Approximate values: calculated results with some random noise added.

Density functional theory with approximate DFT-HSE06 puts the shift of the band offsets (In0.5Al0.5P less In0.5Ga0.5P) for N_P at the In₀.₅Al₀.₅P/In₀.₅Ga₀.₅P(001) interface (impurity sheet density 1.55×10¹⁴ cm⁻²) at 0.01 eV.
This section concerns a crystalline Zr gate electrode on amorphous Al₂O₃, interfacial oxygen 2 nm⁻² (remark: a learned potential made the glass), whose unrelaxed work of separation in approximate DFT-r2SCAN is about 3.46 J/m².
The table lists the approximate DFT-HSE06 binding energy (positive if they attract) (between neutral defects) for the Ga_Sb-Va_Sb associate in GaSb (remark: Ga_Sb–v_Sb(0) may not be converged; Ga_Sb–v_Sb can rearrange into a lower defect; Ga_Sb(0) may not be converged; v_Sb can rearrange into a lower defect) as 0.26 eV.
At the approximate DFT-HSE06 level, the binding energy (positive if they attract) (between neutral defects) for the Sb_Si-Sb_Si associate in zinc-blende GeSi (F4̄3m, atomically ordered alloy) is about -0.06 eV.
The approximate DFT-HSE06 migration barrier (in all three dimensions) for O migration by the vacancy mechanism in Si (Fd-3m, diamond-cubic, on Si's site, paired with a vacancy of Si, charge 0, unpaired electrons: 2) (remark: If the spin changes on the way, to 0 unpaired electrons, the barrier in r2SCAN could be as low as 1.97 eV; If the spin changes on the way, to 0 unpaired electrons, the barrier in HSE06 could be as low as 2.16 eV; In r2SCAN, in the smaller cell, this record's own spin lies at only 1.89 eV at the highest saddle of the path with 0 unpaired electrons) is 2.38 eV.
The approximate DFT-r2SCAN number for the lowest energy found relative to the nearest pair (charge +1, 4.5 Å apart) of C on Ga's site next to In on Ga's site in wurtzite GaN (P63mc) is 0.19 eV.
Note that the approximate DFT-r2SCAN top of the highest hop in which the guest moves for diffusion of the Be_Ga-Va_Ga complex in GaN (-4 charge state) (remark: The guest and the vacancy have formal charges of one sign, so they may repel, and be kept together only by the definition) is about 2.26 eV.
Approximate r²SCAN+rVV10 work of separation for P4/nmm LaCuOS(102) on Cc Cu2GeSe3(010): about 1.1 J/m².
For the Cl_O-Va_O associate in baddeleyite (O₂Zr), we find the approximate DFT-HSE06 transition level below conduction band (+2/+1) to be about 1.5 eV.
Applied to La on Hf's site next to interstitial H in HfSiO4 (I41/amd), approximate DFT-HSE06 gives the transition level below conduction band (+2/+1) as about 7.1 eV.
Note on the S_P-Se_P associate in InP: binding energy (positive if they attract) (Fermi level at the valence band's top) with approximate DFT-HSE06 is about -0.20 eV.
In the case of In₀.₅Ga₀.₅As on InP(001) with Cl incorporated interstitially at the interface (impurity sheet density 1.43×10¹⁴ cm⁻²) (remark: a nearly equal site gives another shift), the segregation energy (from the interior of In0.5Ga0.5As) from approximate DFT-HSE06 is 0.18 eV.
